Output of a DFT surrogate for materials that may not exist (not calculations):

With ML-r²SCAN, we obtain for CuTa2O6 (copper(II) tantalate) (space group P6_3/mcm) (T = 300 K) a lattice thermal conductivity κ_pure of isotopically pure material of 4 W/mK.
Calculations on the (11-20) surface of Ca2IrCu3 (space group R-3m) with ML-r²SCAN yield an E_surf of 1.2 J/m^2.
With ML-r²SCAN, we obtain for Al2BaCa4N6Sr (space group P3_1) an electronic contribution to the dielectric constant of 5.4.
Calculations on a SiO2 (01-11) (P3_221)/HgF2 (110) (Fm-3m) stack with ML-r2SCAN+rVV10 with HSE06 band edges yield a valence-band edge of SiO2 above that of HgF2 of 0.1 eV.